Surrogate-model predictions

crystal  method  remark  work of separation [J m⁻²]
SiO2 (100) [I-42d] deposited on NaBr (110)  surrogate r2SCAN+rVV10  -  1.4
Be (10-11) deposited on Mg3Sb2 (10-11)  surrogate r2SCAN+rVV10  this method failed a lab check: work of separation  1
CaTi2O4 (001) deposited on Lu2WO6 (001)  surrogate r2SCAN+rVV10  this method failed a lab check: work of separation  2
film of Ta (110) on TaN-terminated TaN (10−11) (tungsten carbide type)  surrogate r2SCAN+rVV10  this method has passed no lab check, and failed one on pairs that react  5.02